| Crystal | Symmetry | Case | Functional | Result |
|---|---|---|---|---|
| parkerite-type Rh₃Bi₂Se₂ | - | (001) slab | an ML model of the study of adsorption in HSE06 (starting from r2SCAN's structures) | HSE06 adsorption energy of F 0.29 eV |
| BaV₈NbGa₂₆AlO₅ | Amm2 | (001) slab | ML-RPBE | energy of hydrogen adsorption with the revised Perdew–Burke–Ernzerhof (RPBE) functional -0.14 eV |
| Ca24Hf3Sc2Pd3 | P-6m2 | (0001) surface | ML-RPBE | ΔE_ads(CH₃) at the RPBE level 0.20 eV |
| SrRh₂P₂ | I4/mmm | (100) slab | ML-RPBE | energy of oxygen adsorption with the revised Perdew–Burke–Ernzerhof (RPBE) functional -0.73 eV |
| MnPt₃GaSi | P3m1 | (011̄2) slab | ML-RPBE | energy of carbon adsorption with the revised Perdew–Burke–Ernzerhof (RPBE) functional 3.07 eV |
| gallium(II) oxide (GaO) | Fm3̄m | (110) slab | an ML model of the study of adsorption in HSE06+D4 (starting from r2SCAN's structures) | H* adsorption energy ΔE_ads (hybrid DFT, HSE06+D4) 0.00 eV |
| TbTiSi | P4/nmm | (103) slab | an ML model of the study of adsorption in HSE06+D4 (starting from r2SCAN's structures) | Cl* adsorption energy ΔE_ads (hybrid DFT, HSE06+D4) -3.19 eV |
| Ti₂Si₂Ga | P4₂/mnm | (101) slab | ML-r2SCAN | CO adsorption energy (r2SCAN) -1.63 eV |
| TaRuGe | Pnma | (010) slab | an ML model of the study of adsorption in HSE06 (starting from r2SCAN+rVV10's structures) | adsorption energy E_ads of CO calculated with the HSE06 hybrid functional -2.17 eV |
| LuRu₂Pt | Fm3̄m | (110) slab | ML-r2SCAN | r²SCAN adsorption energy of C 1.10 eV |
| Ta₂Mn₂Ga₆B₇ | Cmcm | (131) slab | an ML model of the study of adsorption in HSE06 (starting from r2SCAN's structures) | HSE06 adsorption energy of H -0.59 eV |
| OsNi3 | Pmmn | (001) surface | ML-r2SCAN | NH₃ adsorption energy (r2SCAN) -1.09 eV |
| Sc₂HfIr₃ | I4₁/amd | (001) slab | ML-r2SCAN | r²SCAN adsorption energy of O -1.50 eV |
| Pt₂Hf₅N₄ | I4/mmm | (001) slab | an ML model of the study of adsorption in HSE06+D4 (starting from r2SCAN's structures) | H* adsorption energy ΔE_ads (hybrid DFT, HSE06+D4) -0.44 eV |
| Ca₆Pd₅Cu | Immm | (103) slab | an ML model of the study of adsorption in HSE06 (starting from r2SCAN+rVV10's structures) | adsorption energy E_ads of CO calculated with the HSE06 hybrid functional -1.11 eV |
| VPd₅Au₄ | P4/mmm | (001) slab | ML-RPBE | energy of nitrogen adsorption with the revised Perdew–Burke–Ernzerhof (RPBE) functional 1.97 eV |
| Ca₃AlAs₂P | C2/m | (010) slab | an ML model of the study of adsorption in HSE06+D4 (starting from r2SCAN's structures) | S* adsorption energy ΔE_ads (hybrid DFT, HSE06+D4) -1.35 eV |
| Rb₃Cu₈S₆ | C2/m | (111̄) slab | ML-RPBE | ΔE_ads(COOH) at the RPBE level -0.31 eV |
| SrSn(BO₃)₂ | R3̄ | (404̄1) slab | ML-r2SCAN | r²SCAN adsorption energy of H 0.20 eV |
| CaHg₂Ga | P4/mmm | (111) slab | an ML model of the study of adsorption in HSE06+D4 (starting from r2SCAN's structures) | F* adsorption energy ΔE_ads (hybrid DFT, HSE06+D4) -1.61 eV |
| K2Ir2Pt2GaSc3 | C2 | (100) surface | an ML model of the study of adsorption in HSE06 (starting from r2SCAN's structures) | HSE06 adsorption energy of C 3.86 eV |
| barium metatitanate (BaTiO₃) | Pnma | (101) slab | an ML model of the study of adsorption in HSE06 (starting from r2SCAN's structures) | HSE06 adsorption energy of H 0.17 eV |
| Hf₄AgHg₂N₂ | P2/m | (102̄) slab | an ML model of the study of adsorption in HSE06 (starting from r2SCAN's structures) | HSE06 adsorption energy of H -0.84 eV |
| Pt₃RuAl₄ | Pm | (011) slab | ML-r2SCAN | CO adsorption energy (r2SCAN) -1.98 eV |
| LiTbSb₂ | P4/nmm | (203) slab | an ML model of the study of adsorption in HSE06+D4 (starting from r2SCAN's structures) | OH adsorption energy (HSE06+D4) -1.49 eV |
| YZrMnB₆ | Pbam | (041) slab | ML-RPBE | energy of oxygen adsorption with the revised Perdew–Burke–Ernzerhof (RPBE) functional -1.85 eV |
| TaMn₄Ni₂₇ | Cm | (010) slab | an ML model of the study of adsorption in HSE06+D4 (starting from r2SCAN+rVV10's structures) | O* adsorption energy ΔE_ads (hybrid DFT, HSE06+D4) -0.94 eV |
| Bi₃NS₃ | P2₁3 | (100) slab | ML-RPBE | energy of nitrogen adsorption with the revised Perdew–Burke–Ernzerhof (RPBE) functional 1.84 eV |
| ScCuSb | P6₃mc | (112̄0) slab | ML-r2SCAN | r²SCAN adsorption energy of H -0.81 eV |
| OsRh₃Si₄ | Pm | (011) slab | ML-RPBE | ΔE_ads(CO) at the RPBE level -1.57 eV |
| PtPdRh | Pnma | (001) surface | ML-RPBE | ΔE_ads(CO) at the RPBE level -1.45 eV |
| Ba12As5N2 | C2/m | (011) surface | an ML model of the study of adsorption in HSE06+D4 (starting from r2SCAN+rVV10's structures) | CO adsorption energy (HSE06+D4) -1.35 eV |